Estimates for ideal, clean interfaces

fcc Rh(100) with a cementite-type Cr₃C(001) overlayer by ML-estimated r2SCAN+rVV10 → work of separation 6.02 J/m²
cubic BaO(100) with a tetragonal LaCuOSe(102) overlayer by ML-estimated r2SCAN+rVV10 → work of separation 0.93 J/m²